# Machine-learning estimates for real and hypothetical materials

When C14H16CoO9 (P-1) is calculated with ML-r2SCAN+rVV10, the mean electron mass is 7 m_e.

When CrVF7 (C2) is calculated with ML-r2SCAN+U, the mean electron mass is 8 m_e.

When Ba2Hf7O16 (R-3) is calculated with ML-DFT (r2SCAN), the mean electron mass is 2.7 m_e.

We ran ML-HSE06 with spin-orbit coupling where it matters, over all directions on HoTa3O9 (P21/m) and found that its mean electron mass is 1.0 m_e.

We ran ML-DFT (r2SCAN) on Fr2IO2F4 (C2/m) and found that its mean electron mass is 4 m_e.

We ran ML-r2SCAN+rVV10 on C8H6ClN3O2S4 (P-1) and found that its mean electron mass is 6 m_e.

We ran ML-r2SCAN+rVV10 on KRbAg2S2 (Pnma) and found that its mean electron mass is 0.5 m_e.

We ran ML-r2SCAN+U on MnPtTeO6 (P42nm) and found that its mean electron mass is 0.8 m_e.

When CdKSF (P4/nmm) is calculated with ML-DFT (r2SCAN), the mean electron mass is 0.3 m_e.

We ran ML-r2SCAN+U on SnMoO2F6 (Amm2) and found that its mean electron mass is 6 m_e.

We ran ML-r2SCAN+rVV10 on CaHg3Te4 (Amm2) and found that its mean electron mass is 0.09 m_e.

We ran ML-r2SCAN+rVV10 on Ga3Ag2Sb3PS8 (P21) and found that its mean electron mass is 1.1 m_e.

We ran ML-DFT (r2SCAN) on Na2In2OsRh2F19 (R3) and found that its mean electron mass is 30 m_e.

We ran ML-DFT (r2SCAN) on Na2TlVTe2Cl2O7 (P1) and found that its mean electron mass is 7 m_e.

When Cd2SiGeP4 (I-4) is calculated with ML-DFT (r2SCAN), the mean electron mass is 0.4 m_e.

We ran ML-r2SCAN+rVV10 on C21H30CsF6Sb (R3) and found that its mean electron mass is 4 m_e.

When TlBO2 (Pnma) is calculated with ML-r2SCAN+rVV10, the mean electron mass is 0.7 m_e.

When K2CaCeO4 (P2/m) is calculated with ML-DFT (r2SCAN), the mean electron mass is 33 m_e.

We ran ML-r2SCAN+U on MgMn2MoO6 (P21) and found that its mean electron mass is 3 m_e.

When KLi2AcSb2 (P-3m1) is calculated with ML-r2SCAN+rVV10, the mean electron mass is 0.6 m_e.

When RbBiSnS4 (Pm) is calculated with ML-r2SCAN+rVV10, the mean electron mass is 0.5 m_e.

We ran ML-DFT (r2SCAN) on Ba2TiO(VO4)2 (Cc) and found that its mean electron mass is 2.7 m_e.

When K2Al2H2O3 (C2/m) is calculated with ML-DFT (r2SCAN), the mean electron mass is 0.8 m_e.

When Tl2Sb4O11 (C2/m) is calculated with ML-DFT (r2SCAN), the mean electron mass is 0.8 m_e.

When Eu2Mg3H10 (C2/m) is calculated with ML-DFT (r2SCAN), the mean electron mass is 0.7 m_e.

We ran ML-r2SCAN+rVV10 on C11H16NO5P (P21) and found that its mean electron mass is 7 m_e.

When Er2Zr2O7 (C2/m) is calculated with ML-DFT (r2SCAN), the mean electron mass is 0.5 m_e.

We ran ML-DFT (r2SCAN) on Na15Zr2V6Bi9O40 (P21/c) and found that its mean electron mass is 2.3 m_e.

We ran ML-DFT (r2SCAN) on RhPS (P213) and found that its mean electron mass is 1.4 m_e.

We ran ML-DFT (r2SCAN) on Li4Pa3UN8 (Cm) and found that its mean electron mass is 9 m_e.

When ScGa3O6 (P2/m) is calculated with ML-DFT (r2SCAN), the mean electron mass is 0.4 m_e.

We ran ML-r2SCAN+U on Na2NiAlO4 (P2/m) and found that its mean electron mass is 1.7 m_e.